Machine-learning estimates for possibly hypothetical materials.

We ran ML-r2SCAN+rVV10 on a film of I4mm Pb$_2$ZrTiO$_6$(100) [perovskite (110)] on P6$_3$/mmc LiO(10$\bar{1}$2) and found that its interface dipole is 0.91 eV.

When a film of Pm$\bar{3}$m CuAu$_3$(111) on R$\bar{3}$ Ba$_2$BiSbO$_6$(01$\bar{1}$2) is calculated with ML-r2SCAN+rVV10, the interface dipole is 2.02 eV.

When Pbcn CaNb2O6(010) on F-43m AlSb(111)B, fit 3 is calculated with ML-r2SCAN+rVV10, the interface dipole is -0.75 eV.

When Pnma Fe3C(010) on R-3m P2Te2Se(0001) is calculated with ML-r2SCAN+rVV10, the interface dipole is -0.02 eV.

We ran ML-r2SCAN+rVV10 on Pm-3m LaZn(100) on Pbam Bi2Al4O9(001) and found that its interface dipole is 0.23 eV.

We ran ML-r2SCAN+rVV10 on a film of Cmcm InVO$_4$(011) on P$\bar{3}$1m PbSb$_2$O$_6$(11$\bar{2}$0) and found that its interface dipole is 0.21 eV.

We ran ML-r2SCAN+rVV10 on a film of Pa$\bar{3}$ RuTe$_2$(110) on Fm$\bar{3}$m CaO(100) and found that its interface dipole is 0.86 eV.

We ran ML-r2SCAN+rVV10 on a film of Pnma Ca$_2$Sn(001) on Pmn2$_1$ Cu$_2$HgSiS$_4$(010) and found that its interface dipole is -1.82 eV.

We ran ML-r2SCAN+rVV10 on a film of I4/mmm Sr$_2$ZnN$_2$(110) on Pbcm CaNb$_2$O$_4$(010) and found that its interface dipole is 0.07 eV.

We ran ML-r2SCAN+rVV10 on P-4m2 InGaAs2(112) [zincblende (110)] on Fm-3m CdF2(111) and found that its interface dipole is 0.18 eV.

We ran ML-r2SCAN+rVV10 on a film of R$\bar{3}$m RbYS$_2$(11$\bar{2}$0) on Immm RbO(011) and found that its interface dipole is 1.20 eV.

When a film of Fd$\bar{3}$m C(111) on Fm$\bar{3}$m CaF$_2$(111), lattice match 2 is calculated with ML-r2SCAN+rVV10, the interface dipole is 0.74 eV.

When a film of P4$_2$/mnm TaO$_2$(100) on P2$_1$ Te$_2$O$_5$(001) is calculated with ML-r2SCAN+rVV10, the interface dipole is -0.94 eV.

We ran ML-r2SCAN+rVV10 on a film of Fm$\bar{3}$m LaMg$_3$(111) on R$\bar{3}$m RbHoS$_2$(0001) and found that its interface dipole is 1.54 eV.

We ran ML-r2SCAN+rVV10 on a film of Imma SiB$_3$(110) on Fm$\bar{3}$m Cs$_2$TeCl$_6$(111) and found that its interface dipole is 0.30 eV.

We ran ML-r2SCAN+rVV10 on a film of P$\bar{4}$m2 InGaP$_2$(001) [zincblende (100)] on P$\bar{4}$m2 Si$_3$Ge(112) [diamond structure (110)], lattice match 2 and found that its interface dipole is -0.49 eV.